Machine-learning estimates (not first-principles results).

When the tetragonal AlGaAs2(100) [zincblende (110)]/trigonal Sm2O2Se(01-11) interface is calculated with ML-r2SCAN+rVV10 (remark: this method failed a lab check), the W_sep is 0.85 J m⁻².
We ran ML-r2SCAN+rVV10 on the orthorhombic CaZrO3(010)/hexagonal WSe2(0001) interface (remark: this method failed a lab check) and found that its W_sep is 0.47 J m⁻².
We ran ML-r2SCAN+rVV10 on the full-Heusler Co2FeGa(110)/pyrite CuS2(100) interface (remark: this method failed a lab check) and found that its W_sep is 2.21 J m⁻².
We ran ML-r2SCAN+rVV10 on the cubic NiAl(110)/cubic BaS(100) interface (remark: this method failed a lab check) and found that its W_sep is 0.77 J m⁻².
When the rhombohedral perovskite LaCuO3(10-14)/tetragonal AgInS2(101) interface is calculated with ML-r2SCAN+rVV10 (remark: this method failed a lab check), the W_sep is 1.31 J m⁻².
We ran ML-r2SCAN+rVV10 on P-3m1 Ag2BaS2(0001) on Fm-3m SrO(100) (remark: this method failed a lab check) and found that its W_sep is 0.79 J m⁻².
When the 3C-Ag(111)/cubic YbHg(110) interface is calculated with ML-r2SCAN+rVV10 (remark: this method failed a lab check), the W_sep is 1.98 J m⁻².
When the hexagonal YSi2(11-20)/D0a Cu3Al(100) interface is calculated with ML-r2SCAN+rVV10 (remark: this method failed a lab check), the W_sep is 2.06 J m⁻².
When R-3m SrCN2(01-12) on P-42m AgIn5Se8(001) is calculated with ML-r2SCAN+rVV10 (remark: this method failed a lab check), the W_sep is 0.42 J m⁻².
We ran ML-r2SCAN+rVV10 on the tetragonal YSi2(001)/orthorhombic P2O5(100) interface (remark: this method failed a lab check) and found that its W_sep is 0.15 J m⁻².
We ran ML-r2SCAN+rVV10 on the rhombohedral TlBiTe2(10-14)/monoclinic BiVO4(010) interface (remark: this method failed a lab check) and found that its W_sep is 0.46 J m⁻².
We ran ML-r2SCAN+rVV10 on the hexagonal Ti2InN(0001)/trigonal La2O2S(0001) interface (remark: this method failed a lab check) and found that its W_sep is 2.09 J m⁻².
We ran ML-r2SCAN+rVV10 on the hexagonal YCuO2(11-20)/orthorhombic La2TiO5(100) interface (remark: this method failed a lab check) and found that its W_sep is 1.77 J m⁻².
We ran ML-r2SCAN+rVV10 on the trigonal MgBr2(0001)/tetragonal Cu2ZnGeSe4(001) interface (remark: this method failed a lab check) and found that its W_sep is 0.25 J m⁻².
When the trigonal MgBe2N2(0001)/monoclinic Ga2O3(100) interface is calculated with ML-r2SCAN+rVV10 (remark: this method failed a lab check), the W_sep is 1.32 J m⁻².
We ran ML-r2SCAN+rVV10 on the monoclinic SrNb2O6(010)/cubic ZnTe(110) interface (remark: this method failed a lab check) and found that its W_sep is 0.36 J m⁻².
We ran ML-r2SCAN+rVV10 on P63/mcm Zr5Si3(0001) on P63/mcm Ti5Si3(10-10) (remark: this method failed a lab check) and found that its W_sep is 3.93 J m⁻².
We ran ML-r2SCAN+rVV10 on Cmce KO(111) on P-3m1 SnSe2(0001) (remark: this method failed a lab check) and found that its W_sep is 0.46 J m⁻².
When the CsCl-type TiRe(111)/tetragonal YPO4(100) interface is calculated with ML-r2SCAN+rVV10 (remark: this method failed a lab check), the W_sep is 1.26 J m⁻².
When the monoclinic YTaO4(001)/trigonal SiTe2(0001) interface is calculated with ML-r2SCAN+rVV10 (remark: this method failed a lab check), the W_sep is 0.35 J m⁻².
We ran ML-r2SCAN+rVV10 on the rhombohedral Ca2AsI(10-14)/tetragonal FeGa3(101) interface (remark: this method failed a lab check) and found that its W_sep is 1.13 J m⁻².
When Fm-3m AgBr(100) on I-42d CuGaS2(101) is calculated with ML-r2SCAN+rVV10 (remark: this method failed a lab check), the W_sep is 0.57 J m⁻².
We ran ML-r2SCAN+rVV10 on the body-centered cubic V(110)/cubic TmMg(100) interface, fit 2 (remark: this method failed a lab check) and found that its W_sep is 2.92 J m⁻².
When Pm-3m BaNbO3(110) on P42/mnm MgSb2O6(101) is calculated with ML-r2SCAN+rVV10 (remark: this method failed a lab check), the W_sep is 2.57 J m⁻².
When the trigonal Si3N4(10-10)/ferroelectric orthorhombic HfO2(100) interface, fit 2 is calculated with ML-r2SCAN+rVV10 (remark: this method failed a lab check), the W_sep is 2.89 J m⁻².
We ran ML-r2SCAN+rVV10 on Fm-3m ThSe(100) on Pm-3m BaSnO3(100) (remark: this method failed a lab check) and found that its W_sep is 2.80 J m⁻².
We ran ML-r2SCAN+rVV10 on the orthorhombic Bi2MoO6(100)/D019 Ti3Al(0001) interface (remark: this method failed a lab check) and found that its W_sep is 4.29 J m⁻².
When the trigonal MgCl2(0001)/trigonal SiO2(10-10) interface is calculated with ML-r2SCAN+rVV10 (remark: this method failed a lab check), the W_sep is 0.35 J m⁻².
When Pm-3m YMg(100) on R-3m Sr2NBr(10-11) is calculated with ML-r2SCAN+rVV10 (remark: this method failed a lab check), the W_sep is 0.86 J m⁻².
When Fd-3m ZrMo2(100) on P-1 In4Sn3O12(100) is calculated with ML-r2SCAN+rVV10 (remark: this method failed a lab check), the W_sep is 4.25 J m⁻².
When the cubic Ti2C(100)/B1 SnC(100) interface is calculated with ML-r2SCAN+rVV10 (remark: this method failed a lab check), the W_sep is 3.39 J m⁻².
When the tetragonal BaWO4(001)/cubic BaTe(100) interface is calculated with ML-r2SCAN+rVV10 (remark: this method failed a lab check), the W_sep is 0.51 J m⁻².